# Machine-learning estimates

Compound & Symmetry & Case & Functional & Remark & Result \\
\hline
Ag(111) on Bi2O3(010) (bismite structure) & - & - & ML-r2SCAN+rVV10 & this method failed a lab check & work of separation 0.6 J/m² \\
YCu3GeSO8 & P-1, #2 & 300 K & ML-r2SCAN & - & isotopically pure lattice thermal conductivity 1.4 W/(m K) \\
ordered Sr0.5Ca0.5Al2 & F-43m, #216 & (331) facet & ML-RPBE & - & adsorption energy of H by RPBE -0.4 eV \\
Mg3Ga2P4 & I-42m, #121 & - & ML-r2SCAN & - & bulk modulus 67 GPa \\
Hf2PdO & Fm-3m, #225 & (111) facet & ML-r2SCAN & - & work function 4.0 eV \\
La17Hf14Pt & P4/mmm, #123 & (100) facet & ML-r2SCAN & - & surface energy 0.9 J/m2 \\
Al2W & C2, #5 & - & ML-r2SCAN & - & formation energy -0.1 eV/atom \\
tin monocarbide & P-1, #2 & (011) facet & ML-PBEsol & - & work function 4.3 eV \\
NbTi–amorphous HfO2 interface, with 2 interfacial O atoms per nm² & - & - & ML-r2SCAN & a learned potential made the glass & unrelaxed work of separation 3.7 J/m² \\
Ru2C3 & P6_3/mmc, #194 & (11-22) facet & ML-r2SCAN & - & work function 4.8 eV \\
a-SiO2/(B,Po)O_x/a-HfO2 (B:Po = 75:25 in the interlayer) & - & - & ML-r2SCAN & a learned potential made the glass; this method failed a lab check; the HfO2 is largely crystalline & threshold shift -0.76 V \\
copper & Im-3m, #229 & isolated Mn impurity & ML-r2SCAN & - & heat of solution from its element 0.1 eV \\
rhombohedral CuAlO2(11-20)/rhombohedral AgScO2(0001) stack, fit 3 & - & - & ML-r2SCAN+rVV10 & this method failed a lab check & work of separation 1.2 J/m² \\
film of amorphous Si0.6Tb0.4O1.8 on monolayer WS2 & - & - & ML-r2SCAN with hybrid band edges & a learned potential made the glass; this method failed a lab check; 4f levels left out & electron barrier 2.5 eV \\
monolayer SnS2 on a NbC(100) electrode & - & - & ML-r2SCAN+rVV10 with HSE06 band edges & this method failed a lab check & electron barrier 0.1 eV \\
amorphous Al53Y27Ti16Ge4 oxide & - & - & ML-HSE06 & a learned potential made the glass & estimated gap with tail states 4.7 eV \\
Ti5Rh6Pd & Immm & - & ML-r2SCAN, quasi-harmonic to first order & - & mean linear thermal expansion at 300 K by r2SCAN 9 10⁻⁶/K \\
CaPtS2 & Pmna, #53 & neutral vacant Ca site (VCa), μ_Ca at the Ca-rich limit & ML-r2SCAN & - & formation energy 6.0 eV \\
LiZn3TaN4 & C2/m, #12 & - & ML-r2SCAN & - & estimated band gap 2.0 eV \\
La8Y3Cr4BiS24 & P-31m, #162 & - & ML-r2SCAN & - & bulk modulus 72 GPa \\
yttrium sulfide fluoride & R-3m, #166 & - & ML-HSE06 & - & estimated band gap 3.6 eV \\
orthorhombic ZrGeTe4(010) covered by orthorhombic NiSi(111) & - & - & ML-r2SCAN+rVV10 with HSE06 band edges & this method failed a lab check & electron barrier 0.4 eV \\
amorphous Si36Al34B30 oxide & - & - & ML-r2SCAN with HSE06's shift & a learned potential made the glass; this method failed a lab check & estimated Tauc gap 6.9 eV \\
Nb4InC2Bi & P-6m2, #187 & Bi–In antisite pair, charge: 0 & ML-r2SCAN & - & energy to exchange two nearby atoms 0.5 eV \\